Surrogate-model predictions

Compound & Symmetry & System & Functional & Remark & Result \\
\hline
diamond cubic Si & - & tin on the silicon site beside iron replacing a silicon atom & ML-predicted HSE06 & shallow levels aren't counted & transition level above valence band (+1/0) 0.43 eV \\
α-GaN & - & nearest-neighbor pair of La substituting for Ga and Al on the Ga site & ML-predicted HSE06 & - & fixed-charge binding energy (q = 0) 0.07 eV \\
4H-SiC & P63mc & Sc on Si's site next to vanadium (V, which isn't a vacancy) on C's site & surrogate HSE06 & - & binding energy E_b (neutral defects, energy released on pairing) 2.46 eV \\
alpha-quartz SiO2 & P3221 & magnesium in place of one silicon atom next to a beryllium atom at an interstitial site & ML-predicted HSE06 & - & Fermi-level-dependent binding energy at the valence band's top 0.92 eV \\
hafnon, HfSiO4 & - & Re on Si's site next to Ta on Si's site & surrogate HSE06 & - & binding energy of the complex formed via Re_Si(+3) + Ta_Si(+1) → Re_Si–Ta_Si(+4) -0.91 eV \\
rutile TiO2 & - & Fe_i defect and substitutional W on the Ti site on neighbouring sites & estimated HSE06 & - & reaction energy gain for W_Ti(0) + Fe_i(0) → W_Ti–Fe_i(0) 0.28 eV \\
polar orthorhombic HfO2 & - & nearest-neighbour configuration of As at a site normally held by Hf and the Ba-on-Hf substitution & ML-HSE06 & - & binding energy (positive if they attract) (As_Hf(+1) + Ba_Hf(0) → As_Hf–Ba_Hf(+1)) 1.17 eV \\
zincite (ZnO) & - & complex of germanium substituting for zinc and tin in place of one zinc atom & ML-HSE06 & shallow levels aren't counted & E(+4/+2) − E_VBM 1.4 eV \\
bixbyite In2O3 & - & Sr substituting for In next to Sn at a site normally held by In & ML-HSE06 & shallow levels aren't counted & ε(+1/0) − E_V 0.37 eV \\
β-Ga2O3 & - & interstitial C next to interstitial H & surrogate HSE06 & shallow levels aren't counted & E(+2/+1) − E_VBM 2.47 eV \\
monoclinic ZrO2 & - & C on the Zr sublattice as a nearest neighbour of F at an interstitial site & estimated HSE06 & shallow levels aren't counted & 0/-1 thermodynamic level (from VBM) 1.38 eV \\
HfZrO4 & Pc & nearest-neighbor pair of Ti replacing a Zr atom and P at a Hf site, an ordered alloy & ML-HSE06 & shallow levels aren't counted & +3/+2 ionization level above the VBM 0.5 eV \\
zinc-blende GaAs & F-43m & Re_Ga-K_i complex & ML-predicted HSE06 & - & binding energy at E_F = the conduction band's bottom 0.5 eV \\
α-Al2O3 & - & selenium in place of one oxygen atom paired with an extra, interstitial copper atom & ML-estimated HSE06 & - & binding energy (positive if they attract) (Se_O(0) + Cu_i(-1) → Se_O–Cu_i(-1)) 0.88 eV \\
germanium & - & antimony replacing a germanium atom paired with interstitial chromium & ML-HSE06 & - & binding energy with the Fermi level at mid-gap -0.18 eV \\
quartz-type GeO2 & - & substitutional gallium on the oxygen sublattice beside bromine in place of one oxygen atom & ML-predicted HSE06 & - & binding energy with pair and constituents neutral 2.74 eV \\
wurtzite AlN & P63mc & complex formed by strontium at the aluminum position and the vanadium interstitial & estimated HSE06 & shallow levels aren't counted & E(+2/+1) - E_VBM 2.24 eV \\
ceria (CeO2) & Fm-3m & substitutional B on the Ce site paired with the Sc_Ce substitutional defect at nearest-neighbour distance & surrogate HSE06 & shallow levels aren't counted & E(+1/0) − E_VBM 0.96 eV \\
crystalline InGaZnO4, with Ga and Zn ordered in rows & - & Mn_Ga substitution next to Se in place of one O atom & ML-estimated HSE06 & shallow levels aren't counted & location of ε(+4/+3) above the valence band edge 0.07 eV \\
cassiterite (stannic oxide) & - & pair made of oxygen-site fluorine and an interstitial vanadium atom & ML-predicted DFT-HSE06 & - & association energy for F$_{\mathrm{O}}^{•}$ + vanadium$_{\mathrm{i}}^{•••}$ ⇌ (F$_{\mathrm{O}}$-vanadium$_{\mathrm{i}}$)$^{••••}$ (energy released on pairing) -1 eV \\
C & Fd-3m & K migration by the vacancy mechanism, diamond-cubic, on C's site, paired with a vacancy of C, charge +1 & estimated r2SCAN & - & migration barrier 8.29 eV \\
BAs & - & diffusing Ag interstitials in charge state 0, zinc-blende & estimated r2SCAN & - & migration energy 1.04 eV \\
hexagonal La2O3 & P-3m1 & C_O-V_O complex & ML-predicted HSE06 & - & binding energy associated with C_O(-2) + v_O(+2) → C_O–v_O(0) 1.19 eV \\
β-Si3N4 & - & substitutional Sn on the Si sublattice beside substitutional Sn on the Si sublattice & estimated HSE06 & shallow levels aren't counted & -2/-4 thermodynamic level (from VBM) 4.98 eV \\